At the ML-r2SCAN meta-GGA level, Ti6InGe (Amm2, no. 38) shows a Drude plasma energy ħΩ_p of 1.75 eV.